# Estimates from a network trained on simulations for possibly hypothetical materials (not simulated directly)

ML-r2SCAN with hybrid band edges run on a-Nd0.6B0.4O1.09N0.27/4H-SiC heterojunction (remark: a learned potential made the glass; this method failed a lab check; 4f levels left out) finished: electron barrier from 4H-SiC into Nd0.6B0.4O1.09N0.27 = 0.60 eV
ML-r2SCAN with hybrid band edges run on a-Ga0.6Si0.4O1.24N0.31/4H-SiC heterojunction (remark: a learned potential made the glass; this method failed a lab check) finished: electron barrier from 4H-SiC into Ga0.6Si0.4O1.24N0.31 = 0.09 eV
ML-r2SCAN with hybrid band edges run on a-B2Sn2O7/GaN heterojunction (remark: a learned potential made the glass; this method failed a lab check) finished: electron barrier from GaN into B2Sn2O7 = 0.20 eV
ML-r2SCAN with hybrid band edges run on a-P0.6Ta0.4O2.5/SiGe heterojunction (remark: a learned potential made the glass; this method failed a lab check) finished: electron barrier from SiGe into P0.6Ta0.4O2.5 = 1.73 eV